Machine-learning estimates, not calculations

| crystal | symmetry | case | functional | remark | result |
|---|---|---|---|---|---|
| Mo | Im-3m | sulfur–vacancy pair moving on the molybdenum sublattice, bcc | ML-r2SCAN | - | migration barrier 1.43 eV |
| BN | F-43m | rhenium–vacancy pair moving on the boron sublattice, zinc-blende, q=-4 | estimated HSE06 | - | migration barrier 3.55 eV |
| HfO2 | P21/c | C migration by the interstitial mechanism, monoclinic, charge 0 | surrogate r2SCAN | - | migration barrier 1.97 eV |
| wurtzite GaN | - | complex of a hafnium dopant on a gallium site and beryllium at an interstitial site (Hf(Ga)–Be(i)) | surrogate HSE06 | - | binding energy (positive if they attract) (Hf_Ga(+1) + Be_i(+2) + 2 e⁻ → Hf_Ga–Be_i(+1)) -0.18 eV |
| bixbyite In2O3 | Ia-3 | S on O's site next to Zr on In's site | estimated HSE06 | - | binding energy (positive if they attract) (S_O(0) + Zr_In(+1) → S_O–Zr_In(+1)) -0.25 eV |
| InGaZnO4 | P2/m | complex of a lithium dopant on an indium site and a tin dopant on an indium site (LiIn–SnIn), ordered alloy structure | ML-predicted HSE06 | - | binding energy (positive if they attract) (Fermi level at the conduction band's bottom) 0.78 eV |
| beta-Si3N4 | P63/m | complex of a magnesium dopant on a silicon site and a selenium dopant on a nitrogen site (MgSi–SeN) | ML-HSE06 | - | binding energy (positive if they attract) (Mg_Si(0) + Se_N(+1) → Mg_Si–Se_N(+1)) 1.49 eV |
| monoclinic ZrO2 | P21/c | As on O's site next to B on Zr's site | ML-estimated HSE06 | - | binding energy (positive if they attract) (As_O(+7) + B_Zr(0) → As_O–B_Zr(+7)) 3.71 eV |
| SiC | F-43m | Cr migration by the interstitial mechanism, 3C, charge +2 | ML-predicted r2SCAN | - | migration barrier 3.14 eV |
| alpha-Ge | - | complex of substitutional niobium and substitutional antimony (NbGe–SbGe) | surrogate HSE06 | - | binding energy (positive if they attract) (Nb_Ge(+1) + Sb_Ge(+1) → Nb_Ge–Sb_Ge(+2)) -0.13 eV |
| β-Ga2O3 | - | complex of a scandium dopant on a gallium site and vanadium at an interstitial site | ML-predicted HSE06 | - | binding energy (positive if they attract) (Sc_Ga(0) + vanadium_i(+2) → Sc_Ga–vanadium_i(+2)) 0.06 eV |
| GaAs | F-43m | migration of the cadmium interstitial, zinc-blende, q=+2 | estimated r2SCAN | - | migration barrier 0.55 eV |
| α-quartz SiO2 | - | complex of potassium at an interstitial site and sodium at an interstitial site (K(i)–Na(i)) | ML-predicted HSE06 | - | binding energy (positive if they attract) (Fermi level at the conduction band's bottom) -0.07 eV |
| diamond cubic Si | - | complex of substitutional silver and substitutional silver (AgSi–AgSi) | estimated HSE06 | shallow levels aren't counted | transition level above valence band (0/-1) 0.68 eV |
| TiO2 | P42/mnm | migration of the fluorine interstitial, rutile, q=-1 | ML-estimated r2SCAN | - | migration barrier 0.61 eV |
| alpha-SnO | P4/nmm | complex of a phosphorus dopant on a tin site and hydrogen at an interstitial site (P(Sn)–H(i)) | ML-HSE06 | shallow levels aren't counted | transition level above valence band (+2/0) 0.12 eV |
| α-Al2O3 | - | complex of a lithium dopant on an aluminum site and sodium at an interstitial site (Li(Al)–Na(i)) | ML-estimated HSE06 | shallow levels aren't counted | transition level above valence band (0/-1) 1.1 eV |
| tungstenite (WS2) | P63/mmc | complex of a lutetium dopant on a tungsten site and vanadium at an interstitial site | ML-estimated HSE06 | - | binding energy (positive if they attract) (Fermi level at the valence band's top) 1.05 eV |
| wurtzite AlN | P63mc | complex of an arsenic dopant on a nitrogen site and a lithium dopant on an aluminum site (AsN–LiAl) | ML-HSE06 | - | binding energy (positive if they attract) (As_N(0) + Li_Al(-2) → As_N–Li_Al(-2)) 0.43 eV |
| wurtzite ZnO | P63mc | In on Zn's site next to P on Zn's site | ML-estimated HSE06 | - | binding energy (positive if they attract) (Fermi level at mid-gap) -1.26 eV |
| HfZrO4 | Pc | Ag on Hf's site next to C on Hf's site, an ordered alloy | estimated HSE06 | shallow levels aren't counted | transition level above valence band (-5/-7) 5.44 eV |
| rutile SnO2 | P42/mnm | Be on Sn's site next to interstitial Cu | ML-predicted HSE06 | - | binding energy (positive if they attract) (Be_Sn(-2) + Cu_i(+2) → Be_Sn–Cu_i(0)) 3.12 eV |
| ZnTe | F-43m | S on Te's site next to interstitial Mn | surrogate HSE06 | shallow levels aren't counted | transition level above valence band (+1/0) 1.56 eV |
| TiN | Fm-3m | sulfur–vacancy pair moving on the titanium sublattice, rock-salt | ML-estimated r2SCAN | - | migration barrier 3.66 eV |